Note: every value here is a machine-learned estimate of the named method's result; none was calculated or measured. Some random noise has been added.

In the case of Cu (111) deposited over Mn at a coverage of 1 ML on tetragonal zirconia-type ZrO2 (101) (remark: not checked against measurements), the work of separation (relaxed separated slabs minus the joined interface, per unit area, with the impurity on its preferred side) from estimated r2SCAN meta-GGA is 1.8 J/m^2.
For the segregation energy per dopant atom of Pt at an interstitial site at the plane of contact between C49-TiSi2 and Ge (111) (remark: an idealized interface), estimated r2SCAN meta-GGA yields -1.8 eV.
Estimated r2SCAN meta-GGA bulk-to-interface transfer energy (dopant energy at the best interface site minus that in the semiconductor) for Sn occupying one Si site at the buried interface of Y0.8Sr0.2O1.4-covered Si (001) (remark: an idealized interface; a learned potential made the glass): about -0.33 eV.
For a system consisting of diamond-cubic Ge (Fd-3m) containing a single Cu interstitial attached to the vacancy-centred Se3V cluster (remark: all defects neutral), the estimated HSE06 hybrid DFT interstitial trapping energy is 2.4 eV.
Estimated r2SCAN meta-GGA relaxed work of separation for the TiN (001)/MgO (110) stack with 0.19 ML of H between the layers (remark: not checked against measurements): 1.1 J/m^2.
[estimated HSE06 hybrid DFT] The binding energy (positive if they attract) (between neutral defects) for the oxygen–aluminum complex (O_{Si}–Alᵢ) in Si is 3.6 eV.
